1. Fm-3m HfC (100)/Pnma TaVO5 (100): ML-r²SCAN+rVV10 (remark: this method failed a lab check) interface separation energy 0.70 J/m^2
2. Sr4Sb2Se [I-42d, No. 122], neutral selenium monovacancy, Se-rich: ML-r²SCAN+rVV10 formation energy 5.01 eV
3. Zn2Sc3N2 [P-3m1, No. 164]: ML-r2SCAN meta-GGA estimated Eg 0.00 eV
4. La5B4N9 [Pbcm, No. 57]: ML-r²SCAN and HSE06 ε∞ 6.02
5. Zn0.4375Cd0.5625Se/AlAs0.25Sb0.75 on InP(001): ML-HSE06 + SOC (remark: this method failed a lab check) hole barrier from Zn0.4375Cd0.5625Se into AlAs0.25Sb0.75 -1.22 eV
6. P-3m1 HfTe2 (0001)/I4/mmm Sr3Ti2O7 (001) contact, fit 2: ML-r²SCAN+rVV10 with HSE06 band edges (remark: this method failed a lab check) Schottky barrier Φn 2.75 eV
7. junction between LaGaO3 and LaScO3, coherently strained to (001)-oriented BaSn0.5Ge0.5O3: an ML model of a dielectric-dependent hybrid + SOC (remark: this method failed a lab check) electron barrier from LaGaO3 into LaScO3 0.78 eV
8. Tl2InP2S7 [C2/m, No. 12]: ML-HSE06 with spin-orbit coupling where it matters, averaged at 300 K, over all directions direction-averaged hole mass from HSE06 1.56 m0